Estimates from a network trained on simulations for materials that may not exist (not simulated directly):

We ran ML-r2SCAN+rVV10 on CuW₂Te₄ [P3m1, #156] and found that its total density of states (TDOS) at EF is 0.318 per eV per atom.